Rough figures, taken from calculations and perturbed at random

{"compound": "baddeleyite-type HfO₂", "system": "S_O-Liᵢ complex", "method": "approximate DFT-HSE06", "remark": "S_O–Li_i(+5) may not be converged; a level of S_O–Li_i may be missing", "binding energy for S_O⁺⁴ + Liᵢ⁺¹ -> (S_O-Liᵢ)⁺⁵ (> 0 is attractive) [eV]": -0.58}
{"compound": "4H-SiC", "system": "F_C-V_C complex", "method": "approximate DFT-HSE06", "binding energy for F_C⁺¹ + V_C⁻² -> (F_C-V_C)⁻¹ (> 0 is attractive) [eV]": 3.02}
{"compound": "gallium nitride (GaN)", "system": "Be_Ga-Fe_Ga complex", "method": "approximate DFT-HSE06", "binding energy for Be_Ga⁻¹ + Fe_Ga⁰ -> (Be_Ga-Fe_Ga)⁻¹ (> 0 is attractive) [eV]": -0.09}
{"compound": "alpha-quartz SiO₂", "space_group": "P3₂21, #154", "system": "Mg_Si-N_O complex", "method": "approximate DFT-HSE06", "remark": "Mg_Si–N_O(-3) may not be converged; Mg_Si–N_O can rearrange into a lower defect", "binding energy for Mg_Si⁻² + N_O⁻¹ -> (Mg_Si-N_O)⁻³ (> 0 is attractive) [eV]": -2.04}
{"compound": "baddeleyite (ZrO₂)", "system": "F_O-Ge_Zr complex", "method": "approximate DFT-HSE06", "binding energy for neutral defects (> 0 is attractive) [eV]": 1.56}
{"compound": "h-BN", "space_group": "P6₃/mmc, #194", "system": "Al_B-N_B complex", "method": "approximate DFT-HSE06", "remark": "some electrons of Al_B–N_B(-2) may be the host's own; the host may rearrange around Al_B–N_B(-2); some electrons of Al_B(-2) may be the host's own", "binding energy for Al_B⁻² + N_B⁰ -> (Al_B-N_B)⁻² (> 0 is attractive) [eV]": 0.79}
{"compound": "β-Ga2O3", "space_group": "C2/m", "system": "Li on Ga's site next to Sn on Ga's site", "method": "approximate DFT-HSE06", "binding energy for Li_Ga⁰ + Sn_Ga⁺¹ -> (Li_Ga-Sn_Ga)⁺¹ (> 0 is attractive) [eV]": 0.45}
{"compound": "Si", "system": "Au_Si-V_Si complex", "method": "approximate DFT-HSE06", "binding energy for Au_Si⁻¹ + V_Si⁰ -> (Au_Si-V_Si)⁻¹ (> 0 is attractive) [eV]": 3.79}
{"compound": "gallium phosphide (GaP)", "system": "Cd_Ga-V_Ga complex", "method": "approximate DFT-HSE06", "remark": "Cd_Ga–v_Ga can rearrange into a lower defect; v_Ga can rearrange into a lower defect", "binding energy for Cd_Ga⁻¹ + V_Ga⁻³ -> (Cd_Ga-V_Ga)⁻⁴ (> 0 is attractive) [eV]": -0.47}
{"compound": "diamond (C)", "system": "Si_C-V_C complex", "method": "approximate DFT-HSE06", "binding energy for Si_C⁰ + V_C⁰ -> (Si_C-V_C)⁰ (> 0 is attractive) [eV]": 5.06}
{"compound": "HfZrO4", "space_group": "Pc", "system": "C on O's site next to Sc on Hf's site, an ordered alloy", "method": "approximate DFT-HSE06", "binding energy for C_O⁺² + Sc_Hf⁻¹ -> (C_O-Sc_Hf)⁺¹ (> 0 is attractive) [eV]": 0.36}
{"compound": "monoclinic indium gallium zinc oxide (InGaZnO₄)", "space_group": "P2/m, #10", "system": "N_O-N_O complex, ordered alloy", "method": "approximate DFT-HSE06", "binding energy for N_O⁰ + N_O⁺¹ -> (N_O-N_O)⁺¹ (> 0 is attractive) [eV]": 2.08}
{"compound": "rutile TiO₂", "system": "Nb_Ti-V_Ti complex", "method": "approximate DFT-HSE06", "remark": "sensitive to the host's soft mode; the host may rearrange around Nb_Ti–v_Ti(+1); the host may rearrange around v_Ti(0)", "binding energy for Nb_Ti⁺¹ + V_Ti⁰ -> (Nb_Ti-V_Ti)⁺¹ (> 0 is attractive) [eV]": 0.07}
{"compound": "zinc oxide (ZnO)", "system": "Sn_Zn-V_O complex", "method": "approximate DFT-HSE06", "remark": "Sn_Zn–v_O(+4) may not be converged", "binding energy for Fermi level at the valence band maximum (> 0 is attractive) [eV]": -2.52}
{"compound": "aluminum nitride (AlN)", "system": "Hf_Al-Mg_Al complex", "method": "approximate DFT-HSE06", "binding energy for Hf_Al⁺¹ + Mg_Al⁰ -> (Hf_Al-Mg_Al)⁺¹ (> 0 is attractive) [eV]": 0.13}
{"compound": "2H-WS2", "space_group": "P63/mmc", "system": "Mo on W's site next to a vacancy of W", "method": "approximate DFT-HSE06", "binding energy for Mo_W⁰ + V_W⁻² -> (Mo_W-V_W)⁻² (> 0 is attractive) [eV]": 0.18}
{"compound": "zincblende Si₀.₅Ge₀.₅", "space_group": "F4̄3m, #216", "system": "Sb_Si-Sn_Ge complex, ordered alloy", "method": "approximate DFT-HSE06", "remark": "Sn_Ge(0) can rearrange into a lower defect", "binding energy for Fermi level at the valence band maximum (> 0 is attractive) [eV]": -0.37}
{"compound": "magnesium oxide (MgO)", "system": "Li_Mg-V_O complex", "method": "approximate DFT-HSE06", "binding energy for Fermi level at the conduction band minimum (> 0 is attractive) [eV]": 0.32}
{"compound": "α-Al₂O₃", "space_group": "R3̄c, #167", "system": "Y_Al-Y_Al complex", "method": "approximate DFT-HSE06", "binding energy for Y_Al⁰ + Y_Al⁰ + e⁻ -> (Y_Al-Y_Al)⁻¹ (> 0 is attractive) [eV]": 0.58}